Rough figures, taken from calculations and perturbed at random.

As for the Al0.25Ga0.75As/GaAs(001) heterojunction, the valence band offset (Al0.25Ga0.75As less GaAs) with approximate HSE comes out at about -0.30 eV.
Within the approximate r²SCAN approximation, the upper bound on the migration barrier (in all three dimensions) for diffusion of the Sr_Hf-V_Hf complex in monoclinic HfO2 (net charge -6) (remark: The guest and the vacancy have formal charges of one sign, so they may repel, and be kept together only by the definition) takes the value about 4.29 eV.
This section concerns migration of the indium interstitial in ordered zinc-blende SiGe (singly positive) (remark: In r2SCAN the search met a form with two or more host atoms on other elements' sites, 1.3 eV under the path's top), whose migration barrier (in all three dimensions) in approximate r²SCAN is about 1.91 eV.
For reference, the approximate r²SCAN energy relative to the main interface site (in place of Al, in the second atomic layer of Al0.25Ga0.75As) for In in place of Al or Ga at the interface of Al0.25Ga0.75As on GaAs(001) (1.56×10¹⁴ per cm²) is about 0.06 eV.
For the conduction offset (film less substrate) for AlSb(111)B (F-43m) covered by Bi4Te3(10-14) (R-3m), the approximate r2SCAN+rVV10 with HSE06 band edges value is about -1.3 eV.
Approximate r²SCAN | O-doped Mo at 900 K | free energy of segregation to grain boundaries | -2.7 eV
Property: binding energy (positive if they attract) (between neutral defects); system: the tantalum-lanthanum pair (Ta_Hf–La_Zr) in HfZrO4 (Pc, ordered alloy); approximate HSE value: about 3.95 eV.
We report the approximate r²SCAN segregation energy (from the interior of Si) for substitutional Zn on Ge or Si sites at the Si0.5Ge0.5/Si(111) interface (2D concentration of 1.95×10¹⁴ atoms per cm²) (remark: the alloy is an ordered stand-in) as about -0.49 eV.
Estimated segregation energy (from the interior of GaAs) for Be_Ga or Be_In at the In0.5Ga0.5P/GaAs(001) interface (2D concentration of 1.56×10¹⁴ atoms per cm²) (approximate HSE): about 0.0 eV.
[approximate r²SCAN] The migration barrier (in all three dimensions) for diffusion of the In_Ti-V_Ti complex in TiN is about 3.89 eV.
Modelling a Σ11(332) Mo GB with C inserted interstitially at position 1 with approximate r2SCAN (Ansatz, relaxing), one finds that the segregation energy per defect is about -2.28 eV.
The approximate HSE prediction for the metastable transition level above valence band (+2/+1) of the tellurium-tin pair (Te_As–Sn_Ga) in GaAs is 1.17 eV.
